Surrogate-model predictions for real and hypothetical materials.

* Re2GeRu9 [P3m1], neutral Ru vacancy, Ru-rich: ML-DFT-r2SCAN unrelaxed formation energy 2.07 eV